A fitted model's guesses.

| formula | symmetry | system | method | remark | result |
|---|---|---|---|---|---|
| MoSbSe | Cc, monoclinic | - | ML-HSE06, on the structure from r²SCAN+rVV10 | - | ion-clamped dielectric constant from the HSE06 hybrid functional 17.5 |
| La₃S₄ in contact with SiGe(110) | - | - | ML-DFT-r2SCAN | - | specific interface energy γ_i 0.91 J/m2 |
| Pt alloyed with O (T = 500 K) | - | - | ML-DFT-r2SCAN | - | Gibbs free energy of grain boundary segregation -0.55 eV |
| Mg₅TiMoCN₈ | Pnma, orthorhombic | - | ML-DFT-r2SCAN | - | ε(0) 15.8 |
| scandium(III) selenide (Sc₂Se₃) | C2/m, monoclinic | bromine incorporated on the selenium sublattice | ML-DFT-HSE06 | further charges may be stable | transition level ε(0/1+) measured from the VBM 1.38 eV |
| germanium selenide (GeSe) | P6̄m2, hexagonal | (0001) facet | ML-DFT-r2SCAN | - | work function 4.37 eV |
| YTe on AlGaN2(0001) | - | - | ML-r²SCAN with HSE06 band edges | this method failed a lab check | φ_Bn 0.86 eV |
| Fe(111) [Im3̄m]/CrI₃(0001) [R3̄] stack | - | - | ML-r²SCAN+rVV10 with HSE06 band edges | this method failed a lab check | φ_Bn 0.57 eV |